crystal	symmetry	method	plasma frequency [eV]
Pd₆Sn₃Ni₂CoHf₃	#160	ML-r2SCAN	3.15
CoCu3NiRh3Se14	R-3m	ML-r2SCAN	2.41